Surrogate-model predictions

polar orthorhombic HfO2, Mn at an interstitial site and a vacancy on the O sublattice on neighbouring sites / ML-HSE06 / energy released by the reaction v_O(+2) + Mn_i(+2) → v_O–Mn_i(+4) -0.15 eV